Surrogate-model predictions for materials that may not exist.

Crystal; Symmetry; Case; Theory; Remark; Result
Lu3Zr2TaC4; R3m; -; ML-r²SCAN; -; phonon-limited resistivity at 300 K 37.6 μΩ cm
Ti(0001) coating on MgF2(110); -; -; ML-r2SCAN+rVV10; this method failed a lab check; work of separation 1.09 J/m²
Mo3Si/AlN(0001) Schottky junction; -; -; ML-r2SCAN with HSE06 band edges; this method failed a lab check; electron barrier 2.43 eV
cubic SrCl2(111)/tetragonal AuI(001) heterointerface; -; -; ML-r2SCAN+rVV10 with HSE06 band edges; -; valence offset (film less substrate) -2.76 eV
Ti3SiC2 on O-terminated diamond(111); -; -; ML-r²SCAN; -; interface energy -6.82 J/m²
Sm3Ge2O6F5; No. 12; -; ML-HSE06; 4f levels left out; estimated band gap 6.32 eV
Sc4Zn4IrPd2(201) slab; No. 12; -; ML-r²SCAN; -; surface energy 1.41 J/m2
Cs2CuF5; I4mm; -; ML-r2SCAN+rVV10; -; estimated band gap 1.15 eV
Zr6Ti9Al12Tl8C30(0001) slab; No. 166; -; ML-r²SCAN; -; adsorption energy of H by r2SCAN -0.01 eV
Sr3LaNb3O12; R3m; -; ML-HSE06; -; electronic permittivity 4.42
Zn4B6O12Se; No. 8; T = 300 K; ML-r²SCAN; -; isotopically pure lattice thermal conductivity 13.1 W/(m K)
Mg4Hg3Se2S5; No. 119; -; ML-r²SCAN; -; estimated band gap 1.27 eV
LaLu0.75Y0.25O3/Ba0.5Sr0.5TiO3 interface, pseudomorphic on SrHfO3(001); -; -; an ML model of a dielectric-dependent hybrid + spin-orbit coupling; this method failed a lab check; hole barrier from the first layer into the second -0.12 eV
Sr3Ir2O9; No. 167; oxygen self-interstitial; ML-r2SCAN with HSE06 band edges; further charges may be stable; transition level above valence band (+1/0) 0.88 eV
Rh(111) coating on BaWO4(101); -; -; ML-r2SCAN+rVV10; this method failed a lab check; work of separation 0.67 J/m²
rhombohedral CaCO3(10-14)/α-Li3N(10-10) stack; -; -; ML-r2SCAN+rVV10; this method failed a lab check; work of separation 0.87 J/m²